Estimated by a model fitted to DFT

TaC(100)/LaMg2(111) interface
functional: ML-r²SCAN+rVV10
work of separation W_sep: 2.1 J/m2

Al(110)/Cr3Si(100) interface
functional: ML-r²SCAN+rVV10
work of separation W_sep: 3.5 J/m2

LaRu2(111)/Ti6Ge5(110) interface
functional: ML-r²SCAN+rVV10
work of separation W_sep: 3 J/m2

P63/mmc Os(10-10) on I4/mmm Bi2O2Te(101)
functional: ML-r²SCAN+rVV10
remark: this method failed a lab check: work of separation
work of separation W_sep: 2.1 J/m2

RuAl(110)/AlB2(10-11) interface
functional: ML-r²SCAN+rVV10
work of separation W_sep: 4 J/m2

Pd(111)/SnO2(110) interface
functional: ML-r²SCAN+rVV10
remark: this method failed a lab check: work of separation
work of separation W_sep: 1.6 J/m2

V3Ge(100)/BaMg2Bi2(10-11) interface
functional: ML-r²SCAN+rVV10
remark: this method failed a lab check: work of separation
work of separation W_sep: 1.4 J/m2

SnSe(100) [Pnma]/BaTe3(100) interface
functional: ML-r²SCAN+rVV10
work of separation W_sep: 0.3 J/m2

Ni3S2(21-31)/CaAg(111) interface
functional: ML-r²SCAN+rVV10
work of separation W_sep: 1.8 J/m2

Cs(111)/Ag(110) interface
functional: ML-r²SCAN+rVV10
work of separation W_sep: 0.8 J/m2

fcc Co(100)/Ta3N5(001) interface
functional: ML-r²SCAN+rVV10
remark: this method failed a lab check: work of separation
work of separation W_sep: 2.6 J/m2

TmMg(100)/ZrB12(100) interface
functional: ML-r²SCAN+rVV10
work of separation W_sep: 4.2 J/m2

Fe(111)/AlNbO4(001) interface
functional: ML-r²SCAN+rVV10
remark: this method failed a lab check: work of separation
work of separation W_sep: 1.2 J/m2

I4/m Nb4N5(100) on Pm-3m NdZn(110)
functional: ML-r²SCAN+rVV10
work of separation W_sep: 2.4 J/m2

AcH2(111)/Tb(10-10) interface
functional: ML-r²SCAN+rVV10
work of separation W_sep: 1.4 J/m2

Al3Sc(111)/TiN(110) (rock salt structure) interface
functional: ML-r²SCAN+rVV10
remark: this method has passed no lab check, and failed one on pairs that react
work of separation W_sep: 2.7 J/m2

Fm-3m PbSe(100) on Fm-3m KBr(100)
functional: ML-r²SCAN+rVV10
work of separation W_sep: 0.2 J/m2

Pt(001)/Nb2C(01−12) (anti-CdI2 structure) interface
functional: ML-r²SCAN+rVV10
remark: this method has passed no lab check, and failed one on pairs that react
work of separation W_sep: 5 J/m2

Ag(111)/Zr3Te(100) interface
functional: ML-r²SCAN+rVV10
work of separation W_sep: 2 J/m2

tetragonal BaTiO3(100)/ErAuSn(110) interface
functional: ML-r²SCAN+rVV10
work of separation W_sep: 2 J/m2

Zr(0001)/Ti-terminated Ti3SiC2(0001) (312 MAX structure) interface
functional: ML-r²SCAN+rVV10
remark: this method has passed no lab check, and failed one on pairs that react
work of separation W_sep: 3.9 J/m2

Fd-3m HfW2(100) on C2/m Hf2Te(001)
functional: ML-r²SCAN+rVV10
work of separation W_sep: 2.6 J/m2

BP(110)/SrAl4O7(001) interface
functional: ML-r²SCAN+rVV10
work of separation W_sep: 1.4 J/m2

Pt2Si3(10-10)/TiO2(112) [I4_1/amd] interface
functional: ML-r²SCAN+rVV10
remark: this method failed a lab check: work of separation
work of separation W_sep: 1.1 J/m2

Lu(10-10)/Zr3Si(100) interface
functional: ML-r²SCAN+rVV10
work of separation W_sep: 3.1 J/m2

Pm-3m VIr3(100) on P4/mmm TiAlN2(001) [rock salt (100)]
functional: ML-r²SCAN+rVV10
work of separation W_sep: 3.7 J/m2

Fm-3m TbTe(100) on P4/mbm Nb3Si2(100)
functional: ML-r²SCAN+rVV10
work of separation W_sep: 1.8 J/m2

LaCuOSe(100)/ferroelectric orthorhombic ZrO2(110) interface
functional: ML-r²SCAN+rVV10
work of separation W_sep: 1.4 J/m2

CuAlS2(110)/La2Zr2O7(110) interface
functional: ML-r²SCAN+rVV10
work of separation W_sep: 1 J/m2

I-42d CuAlSe2(101) on Fddd SrN6(113)
functional: ML-r²SCAN+rVV10
work of separation W_sep: 0.7 J/m2

HoS(100)/CuAl2(211) interface
functional: ML-r²SCAN+rVV10
work of separation W_sep: 1.5 J/m2

W(110)/SrVO3(110) (cubic perovskite structure) interface
functional: ML-r²SCAN+rVV10
remark: this method has passed no lab check, and failed one on pairs that react
work of separation W_sep: 2.3 J/m2